amorphous Si73B22Ta5 oxynitride with 25% N
functional: ML-r2SCAN with HSE06's shift
remark: a learned potential made the glass; this method failed a lab check
refractive index at 633 nm: 1.634

Sr2Pt in P42/mnm
functional: ML-r²SCAN
lowest plasma frequency: 1.72 eV

CsLiUTe3 in Cmcm
functional: ML-r2SCAN+rVV10
cohesive energy: 3.88 eV/atom

Cu₂SeF₈ in I4̄2m
functional: ML-r2SCAN+U
hole mass (in the ab plane): 3.4 m_e

K₂MnCSeS₆ in R3̄
functional: ML-r2SCAN+U
electron mass (in the ab plane): 1.45 m_e

C15H17N3O2 in P21
functional: ML-r2SCAN+rVV10 and HSE06
highest polar longitudinal frequency: 3382 cm-1

Li₁₃As₄N₁₀Cl₃ in Fm3̄m
functional: ML-r²SCAN
transverse sound speed: 3.74 km/s

Zr2Pt3AuAl2 in P3m1
functional: ML-r²SCAN
universal anisotropy index: 0.091

KMoO(PO₄)Cl in P4/nmm, T/K = 300
functional: ML-r2SCAN+U
frequency below which heat is carried (50%): 67.1 cm-1

HfRh₄ in I4/m
functional: ML-r²SCAN
interband ε2 (3 eV): 19.5

MgGa₂TiO₆ in Pna2₁
functional: ML-r2SCAN+rVV10 shifted to the HSE06 gap
onset of direct absorption at 1 per μm: 5.12 eV

Sc₄Co₃Ru in P4/mmm
functional: ML-r²SCAN
resistivity times mean free path along worst axis: 29.4 ×10⁻¹⁶ Ω m²

yttrium metaborate in Ibam, Y self-interstitial, at the allowed chemical potentials that minimize its formation energy
functional: ML-r2SCAN with HSE06 band edges
remark: further charges may be stable
formation energy with Fermi level at valence band top (charge 0): 8.31 eV

B8H6MnI2N4 in Cmcm
functional: ML-r2SCAN+rVV10 shifted to the HSE06 gap
refractive index at 589 nm (along c): 1.91

LaPt₂GaGe in P4/nmm
functional: ML-r²SCAN
reflectance (dip in reflectance): 36.2 %

Zr₁₀Pd₃Pt₃ in P6̄2m
functional: ML-r²SCAN
cohesive energy: 6.09 eV/atom